Surrogate-model predictions

{"formula": "monoclinic HfO2", "sg": "P21/c", "case": "La on Hf's site next to interstitial Co", "xc": "ML-HSE06", "remark": "shallow levels aren't counted", "transition level for 0/-1 relative to the VBM [eV]": 4.29}
{"formula": "quartz (SiO2)", "sg": "P3221", "case": "Sc on the Si sublattice in the first coordination shell of the S_O substitutional defect", "xc": "ML-estimated HSE06", "remark": "shallow levels aren't counted", "(+3/+2) level measured from the valence band maximum [eV]": 0.94}
{"formula": "3C-SiC", "case": "O on Si's site next to Sn on C's site", "xc": "ML-HSE06", "remark": "shallow levels aren't counted", "(+2/+1) level measured from the valence band maximum [eV]": 0.71}
{"formula": "wurtzite AlN", "sg": "P63mc", "case": "one Co atom in an interstitial position with Ge occupying one Al site as its nearest neighbour", "xc": "ML-predicted HSE06", "remark": "shallow levels aren't counted", "ε(+1/0) − E_V [eV]": 3.79}